Surrogate-model predictions

{"compound": "cubic TiN (titanium nitride)", "space_group": "Fm-3m", "system": "diffusion of N-site Zr via N vacancies, rock-salt", "method": "surrogate r²SCAN", "migration barrier [eV]": 4.26}
{"compound": "hexagonal SiC (silicon carbide)", "space_group": "P6_3mc", "system": "diffusion of Si-site Sn via Si vacancies, 4H, +1 charge state", "method": "ML-estimated HSE", "migration barrier [eV]": 7.14}
{"compound": "tetragonal SnO (tin monoxide)", "space_group": "P4/nmm", "system": "Te interstitial migration, tetragonal, neutral", "method": "estimated HSE", "migration barrier [eV]": 0.71}
{"compound": "orthorhombic Si2N2O (disilicon dinitride oxide)", "space_group": "Cmc2_1", "system": "Ta interstitial migration, orthorhombic, +3 charge state", "method": "ML-HSE", "migration barrier [eV]": 1.25}
{"compound": "NiSi2", "space_group": "Fm-3m", "system": "Ti migration by the vacancy mechanism, fluorite-type, on Si's site, paired with a vacancy of Si", "method": "ML-predicted r²SCAN", "migration barrier [eV]": 1.94}
{"compound": "cubic Sc2O3 (scandium oxide)", "space_group": "Ia-3", "system": "diffusion of O-site C via O vacancies, bixbyite, -2 charge state", "method": "ML-predicted r²SCAN", "migration barrier [eV]": 2.96}
{"compound": "Ta", "space_group": "Im-3m", "system": "F migration by the interstitial mechanism, bcc", "method": "ML-r²SCAN", "migration barrier [eV]": 0.79}
{"compound": "cubic Ir (iridium)", "space_group": "Fm-3m", "system": "diffusion of Ir-site Ag via Ir vacancies, fcc", "method": "ML-predicted r²SCAN", "migration barrier [eV]": 2.45}
{"compound": "trigonal La2O3 (lanthanum oxide)", "space_group": "P-3m1", "system": "diffusion of La-site Ta via La vacancies, hexagonal, -1 charge state", "method": "ML-predicted r²SCAN", "migration barrier [eV]": 1.93}
{"compound": "monoclinic HfO2 (hafnium oxide)", "space_group": "P2_1/c", "system": "diffusion of Hf-site B via Hf vacancies, monoclinic, -5 charge state", "method": "ML-estimated r²SCAN", "migration barrier [eV]": 2.27}
{"compound": "hexagonal ZnO (zinc oxide)", "space_group": "P6_3mc", "system": "Ge interstitial migration, wurtzite, neutral", "method": "ML-estimated r²SCAN", "migration barrier [eV]": 0.84}
{"compound": "hexagonal MoS2 (molybdenum disulfide)", "space_group": "P6_3/mmc", "system": "Ca interstitial migration, bulk 2H, +2 charge state", "method": "ML-estimated r²SCAN", "migration barrier [eV]": 1.42}
{"compound": "monoclinic Ga2O3 (gallium oxide)", "space_group": "C2/m", "system": "Fe interstitial migration, β-phase, neutral", "method": "ML-estimated HSE", "migration barrier [eV]": 0.12}
{"compound": "cubic CdTe (cadmium telluride)", "space_group": "F-43m", "system": "Re interstitial migration, zinc-blende, +1 charge state", "method": "ML-predicted HSE", "migration barrier [eV]": 0.99}
{"compound": "orthorhombic YF3 (yttrium fluoride)", "space_group": "Pnma", "system": "As interstitial migration, orthorhombic, +5 charge state", "method": "ML-predicted HSE", "migration barrier [eV]": 2.22}
{"compound": "cubic ZnS (zinc sulfide)", "space_group": "F-43m", "system": "diffusion of Zn-site Si via Zn vacancies, zinc-blende, neutral", "method": "surrogate r²SCAN", "migration barrier [eV]": 2.14}
{"compound": "AlAs", "space_group": "F-43m", "system": "C migration by the interstitial mechanism, zinc-blende, charge +2", "method": "surrogate r²SCAN", "migration barrier [eV]": 0.87}
{"compound": "cubic Y3Al5O12 (YAG)", "space_group": "Ia-3d", "system": "N interstitial migration, garnet, +1 charge state", "method": "ML-r²SCAN", "migration barrier [eV]": 1.14}
{"compound": "hexagonal WS2 (tungsten disulfide)", "space_group": "P6_3/mmc", "system": "Cl interstitial migration, bulk 2H, +1 charge state", "method": "surrogate r²SCAN", "migration barrier [eV]": 0.89}
{"compound": "ZnTe", "space_group": "F-43m", "system": "C migration by the vacancy mechanism, zinc-blende, on Te's site, paired with a vacancy of Te, charge 0", "method": "estimated r²SCAN", "migration barrier [eV]": 1.93}
{"compound": "tetragonal ZrSiO4 (zirconium silicate)", "space_group": "I4_1/amd", "system": "diffusion of O-site Te via O vacancies, zircon-type, -2 charge state", "method": "estimated HSE", "migration barrier [eV]": 4.35}
{"compound": "monoclinic InGaZnO4 (IGZO)", "space_group": "P2/m", "system": "P interstitial migration, ordered crystalline, +1 charge state", "method": "surrogate HSE", "migration barrier [eV]": 1.28}
{"compound": "tetragonal HfSiO4 (hafnium silicate)", "space_group": "I4_1/amd", "system": "Ta interstitial migration, zircon-type, neutral", "method": "surrogate r²SCAN", "migration barrier [eV]": 0.66}
{"compound": "tetragonal SrTiO3 (strontium titanate)", "space_group": "I4/mcm", "system": "Sc interstitial migration, tetragonal, +3 charge state", "method": "ML-predicted r²SCAN", "migration barrier [eV]": 1.53}
{"compound": "cubic MgO (magnesium oxide)", "space_group": "Fm-3m", "system": "diffusion of Mg-site Fe via Mg vacancies, rock-salt, -2 charge state", "method": "ML-predicted HSE", "migration barrier [eV]": 1.97}
{"compound": "rhombohedral LiTaO3 (lithium tantalate)", "space_group": "R3c", "system": "Pt interstitial migration, rhombohedral, +2 charge state", "method": "surrogate HSE", "migration barrier [eV]": 2.02}
{"compound": "hexagonal WSe2 (tungsten diselenide)", "space_group": "P6_3/mmc", "system": "Bi interstitial migration, bulk 2H, +1 charge state", "method": "ML-predicted r²SCAN", "migration barrier [eV]": 1.49}
{"compound": "LaAlO3", "space_group": "R-3c", "system": "vanadium migration by the interstitial mechanism, rhombohedral, charge +1", "method": "surrogate r²SCAN", "migration barrier [eV]": 1.59}
{"compound": "cubic ZnSe (zinc selenide)", "space_group": "F-43m", "system": "Pt interstitial migration, zinc-blende, neutral", "method": "ML-predicted r²SCAN", "migration barrier [eV]": 0.66}
{"compound": "GeO2", "space_group": "P42/mnm", "system": "Al migration by the interstitial mechanism, rutile, charge +1", "method": "surrogate HSE", "migration barrier [eV]": 1.56}
{"compound": "C", "space_group": "Fd-3m", "system": "Ti migration by the interstitial mechanism, diamond-cubic, charge +1", "method": "ML-estimated r²SCAN", "migration barrier [eV]": 1.9}
{"compound": "cubic InP (indium phosphide)", "space_group": "F-43m", "system": "Au interstitial migration, zinc-blende, +1 charge state", "method": "ML-predicted r²SCAN", "migration barrier [eV]": 0.63}